Machine-learning estimates, not calculations

With ML-estimated r2SCAN+rVV10, we obtain for FePt(100)/hexagonal CdSe(11-20) (remark: this method failed a lab check: work of separation) a work of separation of 1.21 J/m².
With ML-estimated r2SCAN+rVV10, we obtain for SrP(10-10)/Cu3TaTe4(110) a work of separation of 1.28 J/m².
Calculations on P-3m1 NiTe2(0001) on Pn-3m Ag2O(110) with ML-estimated r2SCAN+rVV10 (remark: this method failed a lab check: work of separation) yield a work of separation of 0.96 J/m².
Calculations on Pb(001)/rock salt-structured HfC(001) with ML-estimated r2SCAN+rVV10 (remark: this method has passed no lab check, and failed one on pairs that react) yield a work of separation of 1.05 J/m².
With ML-estimated r2SCAN+rVV10, we obtain for K3OI(110)/Ba2TiO4(10-1) a work of separation of 0.59 J/m².
With ML-estimated r2SCAN+rVV10, we obtain for Fm-3m BaTe(100) on Fdd2 Au2O3(100) a work of separation of 1.66 J/m².
With ML-estimated r2SCAN+rVV10, we obtain for Fe3Al(110)/LuPd(100) a work of separation of 3.26 J/m².
With ML-estimated r2SCAN+rVV10, we obtain for Zr2Ni(101)/TaRu(111) a work of separation of 4.61 J/m².
With ML-estimated r2SCAN+rVV10, we obtain for R-3m PtTe(0001) on P3112 V6C5(0001) a work of separation of 1.23 J/m².
Calculations on FeB(110)/TiTc(100) with ML-estimated r2SCAN+rVV10 yield a work of separation of 4.75 J/m².
Calculations on YPt3(110)/CuSbS2(001) with ML-estimated r2SCAN+rVV10 (remark: this method failed a lab check: work of separation) yield a work of separation of 2.2 J/m².
Calculations on hexagonal MoS2(0001)/SrTa4O11(10-12) with ML-estimated r2SCAN+rVV10 yield a work of separation of 0.36 J/m².